Q: What does ML-r2SCAN+rVV10 give for amorphous silicon boron phosphorus oxide (B/(Si+B+P) = 0.12, P/(Si+B+P) = 0.1) (remark: a learned potential made the glass)?
A: The density (d) is 2.20 g/cm^3.

Task: estimate the ML-r2SCAN+rVV10 result for amorphous Ge36Te49S15 (remark: a learned potential made the glass).
Answer: density (d) 4.93 g/cm^3

Q: What does ML-r2SCAN+rVV10 give for a-TaNbGeOx (Ta:Nb:Ge = 55:29:16) (remark: a learned potential made the glass)?
A: The density (d) is 5.94 g/cm^3.

Q: What does ML-r2SCAN+rVV10 give for a-GeInMgOx (Ge:In:Mg = 51:29:20) (remark: a learned potential made the glass)?
A: The density (d) is 5.01 g/cm^3.

Task: estimate the ML-r2SCAN+rVV10 result for amorphous Sn62Zn32Mn6 oxide (remark: a learned potential made the glass).
Answer: density (d) 6.25 g/cm^3

Q: What does ML-r2SCAN+rVV10 give for a-Ge–Si–Se (22 at.% Ge, 23 at.% Si and 55 at.% Se) (remark: a learned potential made the glass)?
A: The density (d) is 3.87 g/cm^3.

Task: estimate the ML-r2SCAN+rVV10 result for a-Al-Si-O-N (cation ratio Al:Si = 55:45, N/(N+O) = 0.5) (remark: a learned potential made the glass).
Answer: density (d) 2.99 g/cm^3

Task: estimate the ML-r2SCAN+rVV10 result for a-In–Ge–Te–Se (9 at.% In, 19 at.% Ge, 47 at.% Te and 25 at.% Se) (remark: a learned potential made the glass).
Answer: density (d) 5.24 g/cm^3

Task: estimate the ML-DFT (r2SCAN) result for amorphous Co–Zn–B alloy (84 at.% Co, 8 at.% Zn and 8 at.% B) (remark: a learned potential made the glass).
Answer: density (d) 8.62 g/cm^3

Q: What does ML-r2SCAN+rVV10 give for a-Ge–Si–Te–Se (39 at.% Ge, 10 at.% Si, 44 at.% Te and 7 at.% Se) (remark: a learned potential made the glass)?
A: The density (d) is 5.06 g/cm^3.

Task: estimate the ML-r2SCAN+rVV10 result for amorphous In19Ta81 (remark: a learned potential made the glass).
Answer: density (d) 14.51 g/cm^3

Task: estimate the ML-r2SCAN+rVV10 result for a-Sn–Si–As (44 at.% Sn, 4 at.% Si and 52 at.% As) (remark: a learned potential made the glass).
Answer: density (d) 5.72 g/cm^3

Task: estimate the ML-r2SCAN+rVV10 result for a-Sn–Si–S (5 at.% Sn, 36 at.% Si and 59 at.% S) (remark: a learned potential made the glass).
Answer: density (d) 2.19 g/cm^3

Q: What does ML-DFT (r2SCAN) give for amorphous Ta–B–P alloy (76 at.% Ta, 6 at.% B and 18 at.% P) (remark: a learned potential made the glass)?
A: The density (d) is 14.48 g/cm^3.

Q: What does ML-r2SCAN+rVV10 give for amorphous Si59Al33Sr8 oxide (remark: a learned potential made the glass)?
A: The density (d) is 2.62 g/cm^3.

Task: estimate the ML-r2SCAN+rVV10 result for a-InSiGaOx (In:Si:Ga = 71:15:14) (remark: a learned potential made the glass).
Answer: density (d) 6.02 g/cm^3

Task: estimate the ML-DFT (r2SCAN) result for amorphous Ni–Au–La–Li alloy (50 at.% Ni, 33 at.% Au, 15 at.% La and 2 at.% Li) (remark: a learned potential made the glass).
Answer: density (d) 11.60 g/cm^3

Q: What does ML-DFT (r2SCAN) give for amorphous Fe–Ti–B alloy (60 at.% Fe, 9 at.% Ti and 31 at.% B) (remark: a learned potential made the glass)?
A: The density (d) is 6.77 g/cm^3.

Q: What does ML-r2SCAN+rVV10 give for a-Ag–Te (22 at.% Ag and 78 at.% Te) (remark: a learned potential made the glass)?
A: The density (d) is 6.60 g/cm^3.

Q: What does ML-r2SCAN+rVV10 give for amorphous As23Sb11Te57Se9 (remark: a learned potential made the glass)?
A: The density (d) is 5.50 g/cm^3.

Task: estimate the ML-r2SCAN+rVV10 result for amorphous Mg80Ni20 oxide (remark: a learned potential made the glass).
Answer: density (d) 3.37 g/cm^3

Q: What does ML-r2SCAN+rVV10 give for a-Si-Y-O-N (cation ratio Si:Y = 81:19, N/(N+O) = 0.47) (remark: a learned potential made the glass)?
A: The density (d) is 3.29 g/cm^3.

Q: What does ML-r2SCAN+rVV10 give for amorphous Al60Hf34W6 oxide (remark: a learned potential made the glass)?
A: The density (d) is 6.01 g/cm^3.

Task: estimate the ML-DFT (r2SCAN) result for amorphous Mg–Fe–Zr alloy (61 at.% Mg, 28 at.% Fe and 11 at.% Zr) (remark: a learned potential made the glass).
Answer: density (d) 3.46 g/cm^3